These calculated values have been blurred a little, so none is exact.

The entry for Mo0.75W0.25Se2 on PtSeS records the approximate r²SCAN+rVV10 with HSE06 band edges conduction band discontinuity ΔE_c (positive if higher in Mo₀.₇₅W₀.₂₅Se₂) as about 0.55 eV.
This section concerns a magnesium divacancy in magnesium monoxide (remark: v_Mg–v_Mg(-4) may not be converged), whose trap level E_t − E_v (-3/-4) in approximate PBE0 is 3.47 eV.
For a complex of boron incorporated on the gallium sublattice and iron incorporated on the gallium sublattice in gallium mononitride, the approximate DFT-HSE06 trap depth E_c − E_t (0/-1) is about 0.80 eV.
Entry for a substitutional Fe impurity (Al or Ga site) at the Al₀.₂₅Ga₀.₇₅As/GaAs(001) interface (areal density 1.56 × 10¹⁴ cm⁻²): approximate DFT-HSE06 shift of the VBO and CBO (Al₀.₂₅Ga₀.₇₅As − GaAs) = 0.02 eV.
If approximate DFT-HSE06 is used for Si on Ga's site next to a vacancy of Ga in InGaZnO4 (P2/m, an ordered alloy) (remark: Si_Ga–v_Ga can rearrange into a lower defect; the host may rearrange around v_Ga(0); v_Ga can rearrange into a lower defect), the resulting binding energy E_b (positive = bound) for neutral defects is about 1.94 eV.
For Pb(111) deposited on Ca-terminated CaZrO₃(010) (orthorhombic perovskite structure) (remark: this method failed a lab check: a work of adhesion's change between two substrates), the work of separation expected from approximate r²SCAN+rVV10 is about 0.23 J/m^2.
